A fitted model's guesses for known or invented materials (not simulated directly).

We ran ML-r2SCAN + spin-orbit coupling on Na₂Ta₃V₃H₄O₁₈ (Cc) and found that its spin-splitting parameter α of the conduction band is 0.0793 eV Å.

When CdCN₂ (I4̄2d) is calculated with ML-DFT (r2SCAN), the DOS-weighted average phonon frequency ωav is 530 cm-1.

When BaZnCr₂O₈ (P1̄) (at 300 kelvin) is calculated with ML-DFT (r2SCAN), the phonon frequency below which 90% of the heat is carried is 193 cm-1.

We ran ML-DFT (r2SCAN) on Y3IrPd2Zn3 (P-62m) and found that its density ρ is 8.30 g cm⁻³.

When Sr₂CaY₃Ag₃Te₉ (P2₁/m) is calculated with ML-r2SCAN+rVV10, the electron density-of-states effective mass is 0.57 m0.

We ran ML-DFT (r2SCAN) on Ba₂CaHfZn₂NiAu (C2/m) and found that its minimum plasma energy ħω_p is 1.63 eV.

We ran ML-DFT (r2SCAN) on SrMg₁₀Pd₂ (Fmmm) and found that its bare Drude plasma energy is 4.85 eV.

We ran ML-DFT (r2SCAN) on SnMo₂O₆ (P4₂/mnm) and found that its magnitude of the spin polarisation P at the Fermi energy is 20.9 %.

When SbTaMn (Imma) is calculated with ML-DFT (r2SCAN), the single-crystal elastic constant C33 is 172 GPa.

We ran ML-hybrid DFT (HSE06) on TiY₃O₉ (Cc) and found that its refractive index is 1.96.

We ran ML-DFT (r2SCAN) on BaGa2O4 (Pmmn) and found that its single-crystal elastic constant C12 is 70 GPa.

When Zn₂MgSnTe₄ (I4̄2m) is calculated with ML-r2SCAN+rVV10 and r2SCAN, the effective g33 along the optimum direction is 38 mV m/N.

We ran ML-DFT (r2SCAN) on Ni₄PdCu₄ (I4/mmm) and found that its current spin polarisation P is 48 %.

When Pt₄InSb (Cmcm) is calculated with ML-DFT (r2SCAN), the E_coh with spin-orbit coupling is 4.60 eV atom⁻¹.

We ran ML-r2SCAN+rVV10 on CuP₈H₁₆O₄I (I4) and found that its bandgap pressure coefficient αP is -43 meV/GPa.

We ran ML-DFT (r2SCAN) on Ac₉Cr₃O₂ (Pbcm) and found that its mean atomic volume is 30.8 Å^3/atom.

When Ga₃₆TiW₅S₇₂ (P1̄) is calculated with ML-DFT (r2SCAN), the cohesive energy (E_coh) is 3.86 eV atom⁻¹.

When Ba₇Pt₃ (P6₃mc) is calculated with ML-DFT (r2SCAN), the density ρ is 6.26 g cm⁻³.

When KVO2(AsO3)2 (P212121) is calculated with ML-r2SCAN shifted to the HSE06 gap, the predicted absorption threshold measured from the band-gap energy is 0.087 eV.

When Sn4AlS2 (Cmcm) is calculated with ML-r2SCAN+rVV10, the mean atomic volume is 26.9 Å^3/atom.

We ran ML-DFT (r2SCAN) on CsBF₄ (Pnma) and found that its infrared intensity sum is 2005 km/mol.

We ran ML-DFT (r2SCAN) on Ta₄WIr (C2/m) and found that its interband ε2 at 5 eV is 14.1.

We ran ML-DFT (r2SCAN) on Zr2AlIn4B4 (P-43m) and found that its interband ε2 at 5 eV is 8.9.

We ran ML-DFT (r2SCAN) on Hf₂V₃Rh (R3̄m) and found that its current spin polarisation P is -2 %.

When ZrW2O8 (P4/nbm) is calculated with ML-hybrid DFT (HSE06), the refractive index is 1.91.

We ran ML-r2SCAN with HSE06 band edges on Co on the Ge site in Sr₂GeO₄ (P2₁/c) (Δμ at the growth limit of lowest defect ΔHf) (remark: further charges may be stable) and found that its defect formation energy at the valence band maximum (q = -1) is 3.14 eV.

When MoCrAl₄ (F222) is calculated with ML-DFT (r2SCAN), the bulk/shear modulus ratio is 1.45.

We ran ML-r2SCAN+rVV10 on P212121 BaSiO3(001) on P42/mnm MgF2(100) and found that its interface dipole (ID) is -2.30 eV.

When Ba3AuAl3Ge2 (P-62m) is calculated with ML-DFT (r2SCAN), the E_coh with spin-orbit coupling is 3.60 eV atom⁻¹.

When Ti₅CoSi₆SnGe₂ (Pm) is calculated with ML-DFT (r2SCAN), the reflectance at a wavelength of 450 nm is 49.4 %.

We ran ML-DFT (r2SCAN) on BaAg₃S₃ (Pm3̄n) and found that its ν is 0.425.

When Zn on the Al site in Al₄C₂SeS (I4̄) is calculated with ML-r2SCAN, against HSE06's band edges, the deepest defect level measured from the nearest band edge is 0.84 eV.